Properties predicted by machine learning for possibly hypothetical materials

Crystal & Symmetry & Functional & Total magnetic moment per atom [μ_B/atom] \\
\hline
Fe5Co3B32 & P2/m, no. 10 & ML-r²SCAN & 0.001 \\
Mg3Al2Ga4Sn6 & P3m1, no. 156 & ML-DFT-LDA & 0.000 \\
LiCrHBi2O6 & C2/c, no. 15 & ML-r²SCAN+U & 0.000 \\
YRu2RhO8 & Cmm2, no. 35 & ML-r²SCAN+rVV10 & 0.000 \\